Estimates, from a fitted model

For each compound: ML-estimated Youngs modulus [GPa]; ML-estimated Debye temperature [K]; ML-estimated average atomic volume [Å³/atom]; ML-estimated thermal conductivity [W/(cm K)]; ML-estimated bulk modulus [gigapascals]
V₅GeP₂ is 270 530 13.26 0.093 184
Hf₂Zr₃N₃O₂ is 320 473 12.25 0.164 233
Lu₂Gd₂Yb₂Si₆O₂₁ is 180 470 12.68 0.0412 152
Ge₃W₅ is 280 370 15.02 0.088 261
Er₂Ge₂S₇ (No. 12) is 64 264 23.2 0.0174 52
BaSm₂Ga₂O₇ is 180 451 13.41 0.0261 142
Nb₀.₆₇Mn₂.₃₃ (No. 194) is 220 415 13.38 0.076 149
Sc5Rh4 is 130 331 17.49 0.59 129
CaH₆Mg₆O₄ is 140 693 10.28 0.0451 74
HfNbTaTiLuC₅ is 420 542 11.94 0.180 235
Na₃InN is 54 302 20.7 0.0331 37.6
Ba₀.₄₂Ni₄Sb₈.₆₇Sn₃.₃₃ is 110 260 23.0 0.161 77
BeFe2C2 (Pmmn) is 270 640 8.33 0.188 194
Nb0.0198Ta0.3102Co0.22Ge0.45 is 260 384 14.82 0.068 196
O₇Sc₀.₄₃Si₂Yb₁.₅₇ is 190 517 12.28 0.0388 155
NbAuV is 190 291 16.09 0.211 195
Hf4NbCl4As is 100 255 20.8 0.0270 76
Hf0.8O0.2 is 190 261 18.09 0.174 149
Nb₂Ni is 200 357 15.61 0.129 203
BaGd2O4 is 140 345 16.25 0.0176 106
Sm3SbO7 (Fm-3m) is 200 450 13.85 0.0169 158
Nb₁.₅Co₁.₅ is 230 382 14.12 0.158 221
Ta₀.₇₂Fe₀.₂₈ (No. 166) is 260 303 16.03 0.159 227
VGa₄As₂ is 110 293 17.94 0.0468 78
CuCoIn is 130 287 14.34 0.213 121
YV2Fe6 is 170 408 13.68 0.087 148
Nb₆P is 220 346 17.10 0.085 200
Ti₂Mn₂Ge₃As is 190 413 14.93 0.0435 123
Cr₂CS (No. 194) is 240 563 10.98 0.088 170
Br0.8I1.2O3 is 31 188 18.30 0.0099 20.1
CHf2N (P63/mmc) is 450 526 11.99 0.55 273
Ni3.04Al0.8712In0.0088Ta0.08 is 220 458 11.47 0.209 182